Hf2ZnN (space group Cmcm)
functional: ML-r2SCAN meta-GGA
resistivity at 300 K: 51 μΩ cm

monoclinic Hf<sub>6</sub>Ni<sub>3</sub>Pd (space group P2<sub>1</sub>/m, no. 11)
functional: ML-PBEsol+SOC
resistivity at 300 K: 147 μΩ cm

Heusler Co<sub>2</sub>SnTa
functional: ML-GGA-PBEsol
resistivity at 300 K: 59 μΩ cm

cubic P<sub>3</sub>Pt (space group Im-3, no. 204)
functional: ML-r2SCAN meta-GGA
resistivity at 300 K: 98 μΩ cm